| formula | method | remark | formation energy per atom [eV per atom] |
|---|---|---|---|
| amorphous GeO₁.₁₀₆N₀.₅₉₆ | ML-r2SCAN | a learned potential made the glass | -1.49 |
| amorphous 32.5Al₂O₃–58.3SiO₂–9.3TiO₂ (mol%) | ML-r2SCAN | a learned potential made the glass | -3.02 |
| amorphous Ta48Mg46Ti3Si3 oxide | ML-r2SCAN | a learned potential made the glass | -2.95 |
| amorphous Ge44Sb10S46 | ML-r²SCAN+D3 | a learned potential made the glass | -0.12 |
| amorphous Si78La22 oxynitride with 18% N | ML-r2SCAN | a learned potential made the glass | -2.71 |
| amorphous 32.6Y₂O₃–55.1SiO₂–12.3Al₂O₃ (mol%) | ML-r2SCAN | a learned potential made the glass | -3.37 |
| amorphous 65.8SiO₂–19.5Ta₂O₅–14.8Y₂O₃ (mol%) | ML-r2SCAN | a learned potential made the glass | -3.11 |
| amorphous 41.7Al₂O₃–32.2La₂O₃–13.9SiO₂–12.2TiO₂ (mol%) | ML-r2SCAN | a learned potential made the glass | -3.37 |
| amorphous Sb₂₁Ge₁₄Se₆₅ | ML-r²SCAN+D3 | a learned potential made the glass | -0.18 |
| amorphous 63TiO₂–37SiO₂ (mol%) | ML-r2SCAN | a learned potential made the glass | -2.92 |
| amorphous Ge23Si37S37Se3 | ML-r²SCAN+D3 | a learned potential made the glass | -0.24 |
| amorphous Si₀.₈₆Y₀.₁₄O₁.₀₂₆N₀.₆₀₃ | ML-r2SCAN | a learned potential made the glass | -2.25 |